Estimated by a model fitted to DFT

Within surrogate HSE06, the B_In-Li_In pair in In0.5Ga0.5As, with In and Ga in alternate (001) planes (the real alloy is mostly random) is found to have an energy released by the reaction B_In(0) + Li_In(-2) → B_In–Li_In(-2) of -0.02 eV.

The 1NN complex of one La atom in place of a host Si atom with one N atom in an interstitial position in hafnon, HfSiO4 was studied in ML-HSE06, where its binding energy of the complex formed via La_Si(0) + N_i(+2) → La_Si–N_i(+2) equals 1.83 eV.

A nearest-neighbor pair of an extra, interstitial lithium atom and titanium on the zinc site in wurtzite ZnO was studied in estimated HSE06, where its energy gain upon Ti_Zn(+2) + Li_i(+1) → Ti_Zn–Li_i(+3) equals -0.97 eV.

Lu substituting for Mg with B at a site normally held by Mg as its nearest neighbour in MgO [Fm-3m] was studied in ML-HSE06 (remark: shallow levels aren't counted), where its -1/-2 level relative to the VBM equals 6.41 eV.

Within ML-estimated HSE06, the nearest-neighbour pair of N on the S sublattice and the B_Mo substitutional defect in bulk 2H-MoS2 is found to have a binding energy (Fermi level at mid-gap) of -0.3 eV.

A Fe interstitial beside a Si atom occupying a Ga site in zinc-blende GaAs [F-43m] was studied in ML-HSE06, where its binding energy (attraction positive) for Si_Ga(+1) + Fe_i(0) → Si_Ga–Fe_i(+1) equals 0.08 eV.

A complex of Be on the Hf site and substitutional Mg on the Hf sublattice in monoclinic HfO2 was studied in ML-predicted HSE06, where its association energy for Be_Hf(+1) + Mg_Hf(0) → Be_Hf–Mg_Hf(+1) equals 1.31 eV.

Within estimated HSE06, the first-neighbour pair formed by interstitial F and the O interstitial in monoclinic ZrO2 is found to have a complex binding energy, F_i(0) + O_i(+1) → F_i–O_i(+1) of 1.04 eV.